| Crystal | Theory | Remark | n-type SBH [eV] |
|---|---|---|---|
| film of CoGa on AlGaN$_{2}$(0001) | ML-r2SCAN with HSE06 band edges | this method failed a lab check | 1.72 |
| film of V$_{2}$H on c-BN(110) | ML-r2SCAN with HSE06 band edges | this method failed a lab check | 3.23 |
| VSn2 on InP(001) | ML-r2SCAN with HSE06 band edges | this method failed a lab check | 0.43 |
| film of Ni$_{2}$Ge on 6H-SiC(000-1) | ML-r2SCAN with HSE06 band edges | this method failed a lab check | 0.99 |
| AuCu3 on AlP(110) | ML-r2SCAN with HSE06 band edges | this method failed a lab check | 0.89 |
| film of YRh$_{2}$ on Si(111), with interfacial Au | ML-r2SCAN with HSE06 band edges | this method failed a lab check | 0.52 |
| film of LaSe on Si(110) | ML-r2SCAN with HSE06 band edges | this method failed a lab check | 0.71 |
| film of YB$_{12}$ on CdTe(110) | ML-r2SCAN with HSE06 band edges | this method failed a lab check | 0.07 |
| film of TaRh$_{3}$ on β-Ga$_{2}$O$_{3}$(010) | ML-r2SCAN with HSE06 band edges | this method failed a lab check | 0.59 |
| film of LaSn$_{3}$ on AlP(001) | ML-r2SCAN with HSE06 band edges | this method failed a lab check | 0.50 |
| film of TaPt$_{2}$ on Si(110) | ML-r2SCAN with HSE06 band edges | this method failed a lab check | 0.65 |
| Rh2Sb on GaN(0001) | ML-r2SCAN with HSE06 band edges | this method failed a lab check | 0.74 |
| Hf2Si on AlN(000-1) | ML-r2SCAN with HSE06 band edges | this method failed a lab check | 1.97 |
| Pt7Cu on AlGaN2(0001) | ML-r2SCAN with HSE06 band edges | this method failed a lab check | 2.48 |
| PtCoO2 on Ga2AsSb(001) | ML-r2SCAN with HSE06 band edges | this method failed a lab check | 0.18 |
| film of VPt on Si(111) | ML-r2SCAN with HSE06 band edges | this method failed a lab check | 0.65 |